Neural-network predictions (not calculations).

Task: estimate the ML-r2SCANh result for Ga2Sr3P4 (space group C2/c).
Answer: static dielectric constant ε_0 15.9

Task: estimate the ML-r2SCAN+rVV10 result for SnCdLi2S4 (space group P2_1).
Answer: shear modulus μ 15.4 GPa

Task: estimate the ML-r2SCAN+rVV10 result for a film of molybdenum diboride (10-14) on silver hexafluoroantimonate (110) (remark: this method failed a lab check).
Answer: work of separation W_sep 1.42 J m-2

Q: What does ML-r2SCAN give for AlGd3O6(010) surface (space group Cmc2_1)?
A: The surface energy σ is 1.44 J m-2.

Task: estimate the ML-r2SCAN+U result for CoRbS2 (space group P6_3/mmc).
Answer: static dielectric constant ε_0 10.2

Task: estimate the ML-r2SCAN result for Sr2TaO3N (space group Cmcm).
Answer: conduction-band effective mass 0.35 m_0

Task: estimate the ML-r2SCAN result for Al4Sr9Ba3O16F4 (space group P422).
Answer: hole effective mass 2.40 m_0

Task: estimate the ML-r2SCAN+rVV10 with HSE06 band edges result for rhodium silicide (100)/lead selenide (100) (remark: this method failed a lab check).
Answer: Schottky barrier height for electrons -0.20 eV

Q: What does ML-r2SCAN with hybrid band edges, after melting in r2SCAN give for the amorphous beryllium oxide/InGaAs2 interface (remark: this method failed a lab check)?
A: The conduction band discontinuity (barrier for electrons) is 4.25 eV.

Q: What does ML-r2SCAN give for Lu2SeF4 (space group R-3m)?
A: The electronic dielectric constant is 3.98.

Task: estimate the ML-r2SCAN result for MgWO4 (space group Pbcn).
Answer: average lattice thermal conductivity κ_L at room temperature without isotope scattering (Boltzmann transport equation, r2SCAN) 5.3 W m⁻¹ K⁻¹

Task: estimate the ML-HSE06 result for SiSF8 (space group R3m).
Answer: predicted bandgap 7.23 eV

Task: estimate the ML-r2SCAN result for the (001) surface of FeSi (space group C2/m).
Answer: work function 4.51 eV

Q: What does ML-r2SCAN give for KLaC2O6 (space group Pmc2_1)?
A: The static dielectric constant ε_0 is 8.7.

Q: What does ML-r2SCAN give for TiC on amorphous ZrO2 (remark: a learned potential made the glass; this method failed a lab check)?
A: The effective metal work function is 4.59 eV.

Task: estimate the ML-PBEsol result for OsMnTi3 (space group I4mm).
Answer: E_form -0.39 eV per atom